Learned estimates of DFT results for real and hypothetical materials

ML-r2SCAN meta-GGA run on CsNaZrS3 (Cmcm) finished: r2SCAN electronic dielectric constant = 4.5
ML-r2SCAN meta-GGA run on tetragonal Zr2BaSb2 (#139), (001) facet finished: vacuum work function = 1.5 eV
ML-HSE06 hybrid DFT run on trigonal magnesium fluoroborate (#164) finished: predicted E_gap = 10.3 eV
ML-r2SCAN meta-GGA run on monoclinic RbVO2(SeO4)·3H2O (#4) finished: valence-band hole effective mass = 24 mₑ
ML-r2SCAN+rVV10 with HSE06 band edges run on rhombohedral ZnCdTe2 (#160), carbon-on-tellurium substitution (remark: further charges may be stable) finished: (1−/0) thermodynamic transition level above the valence band edge = 0.3 eV
ML-r2SCAN meta-GGA run on amorphous 80.2GeO2-19.8Al2O3 (mol%) (remark: a learned potential made the glass) finished: dielectric constant κ (static) = 7.0
ML-r2SCAN meta-GGA run on orthorhombic Sn5TeP4 (#62), (100) facet finished: ionization potential = 4.8 eV
ML-HSE06 + spin-orbit coupling run on junction between ZnxCd1−xSe (x = 0.4375) and Zn0.4375Cd0.5Mg0.0625Se on GaAs(001) (remark: this method failed a lab check) finished: band offset CBM(Zn0.4375Cd0.5Mg0.0625Se) − CBM(Zn0.4375Cd0.5625Se) = 0.1 eV
ML-r2SCAN+rVV10 run on CuAu(101)–Pt2Si(100) (ThH2 structure) interface (remark: this method failed a lab check) finished: interfacial work of separation = 2.7 J/m^2
ML-r2SCAN with hybrid band edges run on a-ScO1.29N0.14 deposited on InSb (remark: a learned potential made the glass; this method failed a lab check) finished: band offset CBM(Sc1O1.29N0.14) − CBM(InSb) = 3.0 eV
ML-r2SCAN+rVV10 with HSE06 band edges run on tetragonal In2AsP (#115), germanium-on-arsenic substitution, in the growth that favours it most (remark: further charges may be stable) finished: formation energy with the Fermi level at midgap = 0.8 eV
ML-r2SCAN meta-GGA run on triclinic Be8Os4Ti (#1) finished: predicted E_gap = 0.0 eV
ML-r2SCAN+rVV10 with HSE06 band edges run on monolayer ZrSe2 on VSe2 (remark: this method failed a lab check) finished: n-type Schottky barrier height = 0.4 eV
ML-r2SCAN+rVV10 run on ZnSiSe (Pmn21) finished: E_form = -0.4 eV atom⁻¹
ML-r2SCAN meta-GGA run on tetragonal Rb3CsTe2 (#115), (210) facet finished: ionization potential = 3.2 eV
ML-r2SCAN meta-GGA run on melilite-type Be2Er2SiO7 finished: K_0 = 177 GPa
ML-r2SCAN meta-GGA run on orthorhombic CoLiGeO4 (#62), (112) facet finished: ionization potential = 6.0 eV
ML-r2SCAN meta-GGA run on rhombohedral PtLa8As3Te4 (#166) finished: resistivity ρ at 300 K = 88 uOhm cm
ML-r2SCAN+rVV10 with HSE06 band edges run on Ni(001)–B2O3(01−11) (trigonal boria structure) interface finished: n-type Schottky barrier height = 3.3 eV
ML-HSE06 hybrid DFT run on Sr5P8 (C2/m), S on P's site (remark: further charges may be stable) finished: (0/1+) thermodynamic transition level above the valence band edge = 1.4 eV
ML-r2SCAN with HSE06 band edges run on stannite-type GaZn2CuS4, magnesium-on-zinc substitution, in the growth that favours it most (remark: further charges may be stable) finished: formation energy with the Fermi level at midgap = 0.1 eV
ML-r2SCAN meta-GGA run on orthorhombic dialuminium titanium pentaoxide (#63) finished: r2SCAN electronic dielectric constant = 3.9
ML-r2SCAN+rVV10 run on monoclinic K4S3 (#14), (010) facet, from the bulk band edges finished: ionization potential = 3.2 eV
ML-HSE06 hybrid DFT run on monoclinic RuInCa2Sr2O10 (#15) finished: high-frequency dielectric constant = 5.1
ML-r2SCAN+rVV10 with HSE06 band edges run on P-3m1 MgO2H2(0001) on I-42d CuGaS2(110) finished: band offset VBM(MgO2H2) − VBM(CuGaS2) = 0.2 eV
an ML model of the study of adsorption in HSE06 (starting from r2SCAN's structures) run on orthorhombic yttrium orthotantalate (#52), (103) facet finished: ΔE_ads(CO) at the HSE06 level = -0.5 eV
ML-r2SCAN+rVV10 run on HgZnS2 (I-42d), (102) surface, from the bulk band edges finished: ionization potential = 6.1 eV
ML-HSE06 + spin-orbit coupling run on junction between GaAs1−xSbx (x = 0.625) and In0.5625Al0.4375As0.3125P0.6875 on GaAs(110) (remark: this method failed a lab check) finished: band offset CBM(In0.5625Al0.4375As0.3125P0.6875) − CBM(GaAs0.375Sb0.625) = 0.1 eV
ML-r2SCAN meta-GGA run on tetragonal Ir2CuCa2 (#127) finished: modulus of rigidity (G) = 40 GPa
ML-r2SCAN meta-GGA run on amorphous SiO2/HfO2 with an oxide layer of 50% Ge and 50% Ce (remark: a learned potential made the glass; this method failed a lab check; the HfO2 is largely crystalline) finished: shift in threshold voltage = -0.40 V
ML-r2SCAN+rVV10 run on cubic BaSe(100)/orthorhombic Zn2SnO4(010) [spinel (110)] (remark: this method failed a lab check) finished: interfacial work of separation = 1.3 J/m^2
ML-r2SCAN meta-GGA run on Li dissolved in Pt at 600 K finished: free energy of solute segregation to grain boundaries = 0.0 eV